Estimates from a network trained on simulations for possibly hypothetical materials (not calculations).

Formula  Symmetry  Theory  Remark  Result
Ca3La–ZrO2 interface  -  ML-DFT (r2SCAN)  a learned potential made the glass; this method failed a lab check  effective work function 3.55 eV
non-crystalline As23Sb27Te50  -  ML-hybrid DFT (HSE06)  a learned potential made the glass  predicted gap without tail states 1.24 eV
tetragonal Zn4PS2Cl  I-42m, tetragonal  ML-DFT (r2SCAN)  -  electronic permittivity by r2SCAN 5.58
non-crystalline S28Sb3Te69  -  ML-r2SCAN with HSE06's shift  a learned potential made the glass; this method failed a lab check  predicted Tauc gap 0.57 eV